Estimates for ideal, clean interfaces

* Bi(0001)/NbB(111): surrogate r2SCAN+rVV10 ideal work of separation (W$_{sep}$) 1.55 J/m2
* KDyS$_{2}$(0001)/RbLaSe$_{2}$(0001): surrogate r2SCAN+rVV10 ideal work of separation (W$_{sep}$) 0.83 J/m2
* I4/mmm Ca4Sb2O(001) on Pnma SrIn2O4(001): surrogate r2SCAN+rVV10 ideal work of separation (W$_{sep}$) 1.02 J/m2
* P63/mmc LiO(10-12) on P-4m2 CdZnTe2(100) [zincblende (110)]: surrogate r2SCAN+rVV10 ideal work of separation (W$_{sep}$) 0.78 J/m2
* MoP$_{2}$(010)/Mo$_{2}$C(010): surrogate r2SCAN+rVV10 ideal work of separation (W$_{sep}$) 3.21 J/m2
* P63/mmc Os(10-10) on Pnma CoB(110): surrogate r2SCAN+rVV10 ideal work of separation (W$_{sep}$) 5.1 J/m2
* Al(111)/PdTe$_{2}$(0001): surrogate r2SCAN+rVV10 ideal work of separation (W$_{sep}$) 1.03 J/m2
* Rh$_{2}$P(111)/TaAs$_{2}$(20$\bar{1}$): surrogate r2SCAN+rVV10 ideal work of separation (W$_{sep}$) 2.25 J/m2